Estimated by a model fitted to DFT

Within ML-r²SCAN+rVV10, P42/mnm V8N(100) on R-3m Bi4Te3(10-14) (remark: this method failed a lab check: work of separation) is found to have a work of separation of 2.81 J/m².
a film of Zr(10-10) (P6<sub>3</sub>/mmc) on NbC(100) (Fm-3m) was studied in ML-r²SCAN+rVV10, where its work of separation equals 3.63 J/m².
a film of BP(111)A (F-43m) on CdCl<sub>2</sub>(0001) (R-3m) was studied in ML-r²SCAN+rVV10, where its work of separation equals 0.82 J/m².
Cmcm ZrGe2(010) on Pnnm Pd2B(110) was studied in ML-r²SCAN+rVV10, where its work of separation equals 2.43 J/m².
Within ML-r²SCAN+rVV10, a film of In(001) (I4/mmm) on Rb<sub>2</sub>Se<sub>3</sub>(110) (Cmc2<sub>1</sub>) (remark: this method failed a lab check: work of separation) is found to have a work of separation of 0.44 J/m².
a film of VNi<sub>3</sub>(101) (I4/mmm) on LiGa(110) (Fd-3m) was studied in ML-r²SCAN+rVV10, where its work of separation equals 3.31 J/m².
Within ML-r²SCAN+rVV10, Pm-3m TiIr3(110) on Pm-3m HoTl(110) is found to have a work of separation of 4.4 J/m².
Within ML-r²SCAN+rVV10, a film of NaN<sub>3</sub>(11-20) (R-3m) on CuGaS<sub>2</sub>(101) (I-42d) is found to have a work of separation of 0.91 J/m².
Within ML-r²SCAN+rVV10, Ce(001) on La2SiO5(100) (X1 oxyorthosilicate structure) (remark: this method failed a lab check: a work of adhesion's change between two substrates) is found to have a work of separation of 1.22 J/m².
Within ML-r²SCAN+rVV10, a film of LaRu<sub>2</sub>(111) (Fd-3m) on Nb<sub>4</sub>AlC<sub>3</sub>(0001) (P6<sub>3</sub>/mmc) is found to have a work of separation of 2.99 J/m².
Within ML-r²SCAN+rVV10, a film of Ti<sub>2</sub>InN(0001) (P6<sub>3</sub>/mmc) on Ti<sub>3</sub>AlC(111) (Pm-3m) is found to have a work of separation of 5.93 J/m².
a film of Rh(110) (Fm-3m) on Bi<sub>2</sub>Te<sub>2</sub>Se(0001) (R-3m) was studied in ML-r²SCAN+rVV10 (remark: this method failed a lab check: work of separation), where its work of separation equals 1.87 J/m².
Within ML-r²SCAN+rVV10, a film of MgO<sub>2</sub>H<sub>2</sub>(0001) (P-3m1) on Cu<sub>2</sub>ZnSiS<sub>4</sub>(010) (Pmn2<sub>1</sub>) is found to have a work of separation of 0.23 J/m².
Within ML-r²SCAN+rVV10, R-3c Al2O3(0001) on P-421m BaSe3(100) is found to have a work of separation of 0.82 J/m².
Within ML-r²SCAN+rVV10, CrB-structured TaB(101) covered by Pb(001) (remark: this method has passed no lab check, and failed one on pairs that react) is found to have a work of separation of 1.87 J/m².
Within ML-r²SCAN+rVV10, a film of MnTe(10-10) (P6<sub>3</sub>/mmc) on SrZn<sub>2</sub>As<sub>2</sub>(10-11) (P-3m1) is found to have a work of separation of 0.37 J/m².
Within ML-r²SCAN+rVV10, a film of Ta<sub>2</sub>C(01-11) (P-3m1) on AgAlO<sub>2</sub>(10-10) (P6<sub>3</sub>/mmc) (remark: this method failed a lab check: work of separation) is found to have a work of separation of 1.98 J/m².
a film of Mo<sub>5</sub>Ge<sub>3</sub>(110) (I4/mcm) on NbAu<sub>2</sub>(10-10) (P6/mmm) was studied in ML-r²SCAN+rVV10, where its work of separation equals 4.43 J/m².
a film of PdGa(111) (P2<sub>1</sub>3) on HfTe<sub>2</sub>(0001) (P-3m1) was studied in ML-r²SCAN+rVV10, where its work of separation equals 1.15 J/m².
rutile-structured RuO<sub>2</sub>(110) covered by Al<sub>3</sub>Sc(111) was studied in ML-r²SCAN+rVV10 (remark: this method has passed no lab check, and failed one on pairs that react), where its work of separation equals 4.2 J/m².
a film of Ag<sub>2</sub>SeO<sub>4</sub>(111) (Fddd) on CrSBr(001) (Pmmn) was studied in ML-r²SCAN+rVV10, where its work of separation equals 0.3 J/m².
Within ML-r²SCAN+rVV10, a film of ScAl<sub>3</sub>(110) (Pm-3m) on Sc<sub>2</sub>S<sub>3</sub>(001) (Fddd) (remark: this method failed a lab check: work of separation) is found to have a work of separation of 1.21 J/m².
a film of TiRe(110) (Pm-3m) on LaMg<sub>2</sub>(111) (Fd-3m) was studied in ML-r²SCAN+rVV10, where its work of separation equals 2.92 J/m².
Within ML-r²SCAN+rVV10, a film of AlInAs<sub>2</sub>(112) (P-4m2) [zincblende (110)] on PbS(110) (Fm-3m) is found to have a work of separation of 1.04 J/m².